Sr<sub>3</sub>Ho(BO<sub>3</sub>)<sub>3</sub> in No. 148, (02-21) surface | ML-r²SCAN | E<sub>surf</sub> 1.08 J/m²
Ca<sub>8</sub>AlGa<sub>3</sub>CoNi<sub>3</sub> in No. 99, (001) surface | ML-RPBE | sulfur adsorption energy calculated with the RPBE functional -2.69 eV
Ba3Ir(CN)3 in P63/m, Si on N's site, in the growth that favours it most | ML-r2SCAN with HSE06 band edges (remark: further charges may be stable) | energy of defect formation with the Fermi level at the gap centre 2.87 eV
K<sub>2</sub>Rb<sub>6</sub>Sn<sub>13</sub>I<sub>10</sub>Br<sub>24</sub> in No. 11 | ML-r2SCAN and r2SCAN+rVV10 | clamped-ion dielectric permittivity ε(∞) 4.77
PdGe<sub>2</sub> in No. 64, neutral V<sub>Ge</sub> defect, Ge-rich regime | ML-r²SCAN | formation energy 0.31 eV
LaAl0.75Sc0.25O3/K0.5Na0.5NbO3 on AgNbO3(001) | an ML model of a dielectric-dependent hybrid with spin–orbit coupling (remark: this method failed a lab check) | ΔE<sub>c</sub> (K<sub>0.5</sub>Na<sub>0.5</sub>NbO<sub>3</sub> relative to LaAl<sub>0.75</sub>Sc<sub>0.25</sub>O<sub>3</sub>) -2.96 eV
Sr<sub>3</sub>Zn<sub>2</sub>As<sub>4</sub> in No. 12 | ML-r2SCAN+rVV10 | bare plasma frequency ω<sub>pl</sub> 0.99 eV
Si<sub>10</sub>H<sub>13</sub>ClO<sub>2</sub> in No. 4 | ML-r2SCAN+rVV10 | average electron effective mass 2.11 mₑ
RbLiPbO2 in C2/m | ML-r2SCANh | formation energy -1.51 eV atom⁻¹
GaSb/AlAs<sub>1−x</sub>Sb<sub>x</sub> (x = 0.5625) interface, pseudomorphic on InP(001) | ML-HSE06 with spin–orbit coupling (remark: this method failed a lab check) | ΔE<sub>v</sub> (GaSb relative to AlAs<sub>0.4375</sub>Sb<sub>0.5625</sub>) 0.87 eV
hexagonal CdS(11-20)/ZnP<sub>2</sub>(001) | ML-r2SCAN+rVV10 (remark: this method failed a lab check) | work of separation W<sub>sep</sub> 0.57 J/m²
Sr<sub>0.5</sub>Pb<sub>0.5</sub>Zr<sub>0.75</sub>Hf<sub>0.25</sub>O<sub>3</sub>/SrSnO<sub>3</sub> interface, pseudomorphic on La<sub>0.5</sub>Bi<sub>0.5</sub>ScO<sub>3</sub>(001) | an ML model of a dielectric-dependent hybrid with spin–orbit coupling (remark: this method failed a lab check) | ΔE<sub>c</sub> (SrSnO<sub>3</sub> relative to Sr<sub>0.5</sub>Pb<sub>0.5</sub>Zr<sub>0.75</sub>Hf<sub>0.25</sub>O<sub>3</sub>) -1.32 eV
Ba<sub>3</sub>PbO<sub>4</sub> in No. 12 | ML-r²SCAN | m<sub>h</sub> 1.13 mₑ
Ta<sub>2</sub>Ni on CdSe(0001) | ML-r²SCAN | interface energy per unit area 0.55 J/m²
non-crystalline B<sub>20.7</sub>Al<sub>19</sub>Si<sub>3.4</sub>O<sub>38.1</sub>N<sub>18.8</sub> | ML-r²SCAN (remark: a learned potential made the glass) | static relative permittivity 6.66
largely disordered Pb3Ni on amorphous Al2O3 | ML-r²SCAN (remark: a learned potential made the glass; this method failed a lab check) | effective metal work function 4.04 eV
TiSb<sub>2</sub>O<sub>7</sub> in No. 15, neutral V<sub>O</sub> defect, O-rich regime | ML-r²SCAN | formation energy 2.70 eV
Ti<sub>4</sub>CrAu in No. 12, (10-1) surface | ML-r²SCAN | E<sub>surf</sub> 2.01 J/m²
CaSnO<sub>3</sub>/BiAlO<sub>3</sub> interface, pseudomorphic on LaGaO<sub>3</sub>(001) | an ML model of a dielectric-dependent hybrid with spin–orbit coupling (remark: this method failed a lab check) | ΔE<sub>v</sub> (CaSnO<sub>3</sub> relative to BiAlO<sub>3</sub>) -1.36 eV
Li<sub>4</sub>Sn in No. 198 | ML-r²SCAN | incompressibility 25.4 GPa
Ni(001)/WO<sub>3</sub>(−101) | ML-r2SCAN+rVV10 with HSE06 band edges | Schottky barrier to the conduction band 0.01 eV
BaLa<sub>2</sub>O<sub>4</sub> in No. 63, F<sub>O</sub> defect | ML-r2SCAN with HSE06 band edges (remark: further charges may be stable) | (0/+) defect level above the top of the valence band 4.17 eV
HfInGa<sub>2</sub> in No. 115, (112) surface | an ML model of the study of adsorption in HSE06+D4 (starting from r2SCAN's structures) | S adsorption energy (HSE06+D4) -2.21 eV
ordered Rb<sub>0.75</sub>Na<sub>0.25</sub>In in No. 63, (131) surface, from the bulk band edges | ML-HSE06 | ionization energy 2.63 eV
amorphous Ga0.8Lu0.2O1.5 on 4H-SiC | ML-r2SCAN with hybrid band edges (remark: a learned potential made the glass; this method failed a lab check) | ΔE<sub>c</sub> (Ga<sub>0.8</sub>Lu<sub>0.2</sub>O<sub>1.5</sub> relative to 4H-SiC) -0.73 eV
non-crystalline Si<sub>24.5</sub>La<sub>11.5</sub>O<sub>59.5</sub>N<sub>4.5</sub> | an ML model of a learned potential | mass per unit volume 3.75 g/cm^3
C6H3Cl2OTl in P21/c, Te on O's site | ML-HSE06 (remark: further charges may be stable) | (-/0) defect level above the top of the valence band 3.25 eV
Ti<sub>3</sub>NTe in No. 63 | ML-r²SCAN | shear modulus G 63 GPa
CuPt in P4/mmm, Cu and Pt on each other's sites, charge: 0 | ML-r²SCAN | swap energy ΔE<sub>swap</sub> for two nearby atoms 0.46 eV
ZrTi<sub>2</sub>C in No. 164 | ML-r²SCAN | incompressibility 128 GPa
Au solute in Al at 850 K | ML-r²SCAN | free energy of grain boundary segregation -0.43 eV
non-crystalline Ta<sub>20.4</sub>Ba<sub>16.1</sub>Bi<sub>1.9</sub>O<sub>45</sub>N<sub>16.6</sub> | ML-r²SCAN (remark: a learned potential made the glass) | static relative permittivity 15.5